- Na2AlRh2O6 [C2/m]: ML-DFT-r2SCAN electron Fröhlich coupling constant 2.95
- SnTiO4 [P1]: ML-DFT-r2SCAN electron Fröhlich coupling constant 2.96